Compound	Symmetry	Case	Functional	Remark	Result
Mg3Cu2WS2O9	P21/c	-	ML-r2SCAN+rVV10	-	mean electron mass 3.4 electron masses
amorphous Sb56Y44 oxide	-	-	an ML model of a learned potential	-	density 4.81 g/cm³
NbSe<sub>2</sub>/1L-BiOBr junction	-	-	ML-r2SCAN+rVV10	-	unrelaxed work of separation 0.23 J/m²
LiAs<sub>2</sub>	P4<sub>3</sub>2<sub>1</sub>2	Ge replacing As, growth conditions most conducive to defect formation	ML-r2SCAN with HSE06 band edges	further charges may be stable	formation energy with Fermi level in mid gap 0.75 eV
Zn (0001)/Sn-terminated CaSnO<sub>3</sub> (010)	-	-	ML-r2SCAN+rVV10	this method failed a lab check	work of separation 1.08 J/m²
BaIr<sub>3</sub>	Pm-3m	(100) surface plane	ML-r2SCAN	-	work function 3.06 eV
Al<sub>x</sub>Ga<sub>1−x</sub>P (x = 0.25)/AlAs<sub>1−x</sub>P<sub>x</sub> (x = 0.1875) heterojunction on GaP(001)	-	-	ML-HSE06+SOC	this method failed a lab check	electron barrier from the first layer into the second -0.41 eV
trizinc diborate	P3m1	neutral O vacancy, O-rich growth conditions	ML-r2SCAN	-	defect formation energy 4.81 eV
strontium carbodiimide	R-3m	interchange of one C atom and one N atom, charge: 0	ML-r2SCAN	-	energy to exchange two nearby atoms 3.05 eV
copper	Fm-3m	dilute Co dopant	ML-r2SCAN	-	heat of solution from its element 0.53 eV
hafnium disilicide	P6<sub>2</sub>22	Si<sub>i</sub> migration, path: the easiest	ML-r2SCAN on a learned potential's paths	-	migration barrier 0.35 eV
Ca3AlSbO7	I4mm	-	ML-r2SCAN+U	-	hole mass 1.36 m_e